RhSi on a ZnS (110) substrate; ML-r2SCAN; interfacial energy: 1.66 J/m^2
BiGe<sub>5</sub>La<sub>12</sub> (P-4m2); ML-r2SCAN; shear modulus: 23.2 GPa
AlLa<sub>6</sub>Pd<sub>3</sub>Sn<sub>3</sub>Ti<sub>5</sub> (P6<sub>3</sub>/mcm); ML-r2SCAN; bulk modulus B: 71 GPa
CdMgS<sub>2</sub> (R32); ML-r2SCAN and r2SCAN+rVV10; ion-clamped dielectric constant: 4.61
MoC (10-10) (P-6m2)/ZnP<sub>2</sub> (001) (P4<sub>3</sub>2<sub>1</sub>2) interface; ML-r2SCAN+rVV10 with HSE06 band edges (remark: this method failed a lab check); φ<sub>Bn</sub>: 0.89 eV
amorphous ZrO<sub>2</sub> with a crystalline HfAlN<sub>2</sub> metal gate; ML-r2SCAN (remark: a learned potential made the glass; this method failed a lab check); eWF: 3.60 eV
BaSrTa4Bi4O18 (P-1), (001) surface; ML-r2SCAN; valence band maximum below the vacuum level: 5.41 eV
InAs0.4375P0.5625/In0.375Al0.625As0.75Sb0.25 on In0.625Ga0.375P(001); ML-HSE06 + SOC (remark: this method failed a lab check); CBO (In<sub>0.375</sub>Al<sub>0.625</sub>As<sub>0.75</sub>Sb<sub>0.25</sub> relative to InAs<sub>0.4375</sub>P<sub>0.5625</sub>): 0.65 eV